| Formula | Symmetry | System | Method | Median heat-carrier speed [km s⁻¹] |
|---|---|---|---|---|
| K4Mg3ZnAs4 | P-42m | at 300 kelvin | ML-DFT-r2SCAN | 2.26 |
| BaLi2O4 | I41/a | at 300 kelvin | ML-DFT-r2SCAN | 2.60 |
| caesium magnesium bromide (CsMgBr3) | Pnma | at 300 kelvin | ML-r2SCAN+rVV10 | 1.45 |
| BiGaSe3 | Pnma | at 300 kelvin | ML-r2SCAN+rVV10 | 1.35 |
| Cs4Sn2Br3Cl9 | Amm2 | at 300 kelvin | ML-DFT-r2SCAN | 1.32 |
| MgSc2Hg3S7 | P63/mmc | at 300 kelvin | ML-DFT-r2SCAN | 2.02 |
| Cs3Pa3As2P4 | P-1 | at 300 K | ML-DFT-r2SCAN | 1.51 |
| Zn2GeTe2O2 | P21/m | at 300 K | ML-r2SCAN+rVV10 | 1.87 |
| Ba4GeTi2O10 | Cmce | at 300 kelvin | ML-r2SCAN+U | 2.44 |
| Na4Li5(ScO3)3 | C2/c | at 300 kelvin | ML-DFT-r2SCAN | 3.97 |
| C13H23BrO | P21 | at 300 K | ML-DFT-r2SCAN | 2.01 |
| Ba3Zn3(WO6)(PO4)2 | P321 | at 300 kelvin | ML-DFT-r2SCAN | 2.21 |
| YWO4 | C2/c | at 300 kelvin | ML-r2SCAN+U | 2.91 |
| Ca3Al28Sb8P22 | C2/c | at 300 kelvin | ML-r2SCAN+rVV10 | 2.86 |
| Ba2Be2Se5 | Pnma | at 300 kelvin | ML-r2SCAN+rVV10 | 1.66 |
| ErBi2O4Br | P4/mmm | at 300 kelvin | ML-DFT-r2SCAN | 2.08 |